Neural-network predictions for materials that may not exist.

[ML-r2SCAN+rVV10] titanium manganese cobalt phosphide TiMn3CoP4 in #11: average volume per atom = 13 Å³/atom